Predictions of a model fitted to DFT (not simulated directly):

| Crystal | Method | Remark | Ideal work of separation (W_sep) [J/m^2] |
|---|---|---|---|
| cubic calcium(100)/GdFeO3-type SRO(010) | ML-r2SCAN+rVV10 | this method failed a lab check | 4.79 |
| P6/mmm TiB2(10-11) on Fddd RuAl2(001) | ML-r2SCAN+rVV10 | this method failed a lab check | 3.49 |
| hexagonal Sc₅Ge₃(101̄0)/cubic strontium oxide (100), fit 2 | ML-r2SCAN+rVV10 | this method failed a lab check | 1.25 |
| Pbcn CaB2O4(101) on Fd-3m CoAl2O4(100) | ML-r2SCAN+rVV10 | this method failed a lab check | 1.69 |
| Fm-3m LiBr(100) on Fm-3m PbS(100) | ML-r2SCAN+rVV10 | this method failed a lab check | 0.38 |
| Fm-3m SrO(100) on R-3m Ge4As2Te7(0001) | ML-r2SCAN+rVV10 | this method failed a lab check | 0.34 |
| defect chalcopyrite zinc indium telluride (100)/rhombohedral scandium borate (101̄1) | ML-r2SCAN+rVV10 | this method failed a lab check | 0.29 |
| D0a Cu₃Al(001)/orthorhombic perovskite sodium magnesium fluoride (010) | ML-r2SCAN+rVV10 | this method failed a lab check | 0.68 |
| orthorhombic germanium monosulfide (100)/rhombohedral CaPdF₆(011̄2) | ML-r2SCAN+rVV10 | this method failed a lab check | 0.61 |
| P42/nmc ZrO2(101) on Pm-3m SrTiO3(110), fit 4 | ML-r2SCAN+rVV10 | this method failed a lab check | 1.88 |
| I4/mcm Ta2Si(101) on Pm-3m LuPd(100) | ML-r2SCAN+rVV10 | this method failed a lab check | 3.45 |
| titanium dioxide (101) (I4₁/amd)/fcc copper(100) | ML-r2SCAN+rVV10 | this method failed a lab check | 1.09 |
| α-CaF₂(110)/tetragonal yttrium phosphate (110) | ML-r2SCAN+rVV10 | this method failed a lab check | 0.93 |
| orthorhombic Ta₃S₂(010)/tetragonal Ba₂ZnN₂(101) | ML-r2SCAN+rVV10 | this method failed a lab check | 0.70 |
| tetragonal BST50(110) [perovskite (100)]/cubic rubidium iodide (100) | ML-r2SCAN+rVV10 | this method failed a lab check | 0.47 |
| zinc-blende boron nitride (100)/tetragonal InGaP₂(100) [zincblende (110)] | ML-r2SCAN+rVV10 | this method failed a lab check | 1.48 |
| P4/mbm Hf3Si2(110) on Pmmn CuTe(001) | ML-r2SCAN+rVV10 | this method failed a lab check | 2.31 |
| oP₁₀-CrB₄(001)/monoclinic tantalum pentoxide (110), fit 3 | ML-r2SCAN+rVV10 | this method failed a lab check | 1.56 |
| hexagonal sodium arsenide (0001)/hexagonal molybdenum ditelluride (0001), fit 2 | ML-r2SCAN+rVV10 | this method failed a lab check | 0.35 |
| cubic gallium antimonide (100)/hexagonal silicon nitride (101̄0) | ML-r2SCAN+rVV10 | this method failed a lab check | 1.75 |
| Fm-3m NaF(100) on R-3m NaTlO2(10-14) | ML-r2SCAN+rVV10 | this method failed a lab check | 0.48 |
| Pmn21 Ag3PS4(010) on P212121 BaGeO3(001) | ML-r2SCAN+rVV10 | this method failed a lab check | 0.50 |
| rhombohedral antimony triiodide (0001)/body-centered cubic niobium(110) | ML-r2SCAN+rVV10 | this method failed a lab check | 1.86 |
| orthorhombic silicon diselenide (110)/tetragonal zinc silicon arsenide (100) | ML-r2SCAN+rVV10 | this method failed a lab check | 0.16 |